These notes report only estimates from a machine-learned model of what the named methods would give, not calculations or measurements. Some random noise has been added.

Here the interface segregation energy (lowest-energy interface site minus semiconductor bulk site) for the TiNi2Ga/germanium(110) interface with one silver atom in an interstitial position (remark: an idealized interface) is given by ML-estimated r²SCAN as -1.1 eV.
Method: ML-estimated r²SCAN; property: interface segregation energy; structure: gallium on the Si sublattice at the plane of contact between a-Hf0.6Mg0.4O1.6 and silicon(001) (remark: an idealized interface; a learned potential made the glass); value: about -0.31 eV.
Checked the ML-estimated r²SCAN segregation energy (dopant energy at the best interface site minus that inside the semiconductor) for the Be_Si substitutional defect at the buried interface of niobium-covered SiGe(110) (remark: an idealized interface) and got -1.0 eV.
If ML-estimated r²SCAN is used for an extra niobium atom between lattice sites at the SiGe(001) face beneath a layer of molybdenum (bcc) (remark: an idealized interface), the resulting segregation energy per atom (most stable interface position minus a position inside the semiconductor) is -2.4 eV.
In ML-estimated r²SCAN, the segregation energy (minimum dopant energy over interface sites minus its energy within the semiconductor) associated with nickel at an interstitial site at the interface of silicon(001) with an overlayer of a-SnO2 (remark: an idealized interface; a learned potential made the glass) is about 0.0 eV.
The predicted interfacial segregation energy for a single nitrogen atom replacing Si located at the silicon(111)/titanium trialuminide boundary (remark: an idealized interface), using ML-estimated r²SCAN, is -2.1 eV.
Question: For the silver interstitial where barium monosilicide meets silicon(001) (remark: an idealized interface), what is the interface segregation energy in ML-estimated r²SCAN? Answer: -2.5 eV.
For the interface segregation energy for the beryllium-on-Si substitution at the plane of contact between Zr5Si3 and silicon(111) (remark: an idealized interface), the ML-estimated r²SCAN value is -1.5 eV.
The segregation energy per dopant atom for magnesium on a host lattice site at the buried interface of Y2In-covered silicon(111) (remark: an idealized interface), according to ML-estimated r²SCAN, is -3.39 eV.
